ML-r²SCAN+rVV10 with HSE06 band edges predicts that cubic FeNi₃(110) on cubic CaSe(100) (remark: this method failed a lab check) has an Ec − EF at the interface of 0.80 eV.
ML-r²SCAN+rVV10 with HSE06 band edges gives cubic PdCu₃(100) on GeF₄(001) (I4/mmm) (remark: this method failed a lab check) an Ec − EF at the interface of 0.20 eV.
ML-r²SCAN+rVV10 with HSE06 band edges predicts that cubic TbHg(110) on rhombohedral GeTe(112̄0) (remark: this method failed a lab check; 4f levels left out) has an Ec − EF at the interface of 0.44 eV.
ML-r²SCAN+rVV10 with HSE06 band edges gives cubic ScPt(110) on CaFe2O4-type SrY₂O₄(001) (remark: this method failed a lab check) an Ec − EF at the interface of 1.19 eV.
ML-r²SCAN+rVV10 with HSE06 band edges gives Pmmn CuTe(001) on I41/amd HfSiO4(101) (remark: this method failed a lab check) an Ec − EF at the interface of 5.13 eV.
ML-r²SCAN+rVV10 with HSE06 band edges predicts that hexagonal Ti₃Se₄(101̄0) on orthorhombic Sr₂Ta₂O₇(010) (remark: this method failed a lab check) has an Ec − EF at the interface of 0.05 eV.
ML-r²SCAN+rVV10 with HSE06 band edges gives fcc Pt(100) on orthorhombic Sb₂S₃(100) (remark: this method failed a lab check) an Ec − EF at the interface of 1.05 eV.
ML-r²SCAN+rVV10 with HSE06 band edges predicts that Cmcm NiB(110) on R-3m Bi2Te2Se(0001) (remark: this method failed a lab check) has an Ec − EF at the interface of -0.72 eV.
ML-r²SCAN+rVV10 with HSE06 band edges predicts that tetragonal MoSi₂(001) on anti-Ruddlesden–Popper Ca₄Bi₂O(001) (remark: this method failed a lab check) has an Ec − EF at the interface of 0.76 eV.
ML-r²SCAN+rVV10 with HSE06 band edges predicts that P4/nmm TaMoN(001) on I4/mmm BaO2(001) (remark: this method failed a lab check) has an Ec − EF at the interface of 1.56 eV.
ML-r²SCAN+rVV10 with HSE06 band edges predicts that cubic ScAl₃(111) on cubic Rb₂Se(111) (remark: this method failed a lab check) has an Ec − EF at the interface of 1.34 eV.
ML-r²SCAN+rVV10 with HSE06 band edges gives WC-type MoP(101̄0) on orthorhombic Cd₂GeAs₄(100) (remark: this method failed a lab check) an Ec − EF at the interface of 0.49 eV.
ML-r²SCAN+rVV10 with HSE06 band edges gives Pm-3m Ni3Si(110) on P21/c NdCuS2(001), fit 2 (remark: this method failed a lab check; 4f levels left out) an Ec − EF at the interface of 0.91 eV.
ML-r²SCAN+rVV10 with HSE06 band edges predicts that Fm-3m Cu(111) on P-3m1 Ge2Sb2Te5(0001) (remark: this method failed a lab check) has an Ec − EF at the interface of -0.07 eV.
ML-r²SCAN+rVV10 with HSE06 band edges predicts that Fm-3m Ag(111) on P-62m SrP(10-10) (remark: this method failed a lab check) has an Ec − EF at the interface of 0.44 eV.
ML-r²SCAN+rVV10 with HSE06 band edges gives marcasite-type NiSb₂(101) on cubic CuI(110) (remark: this method failed a lab check) an Ec − EF at the interface of 1.89 eV.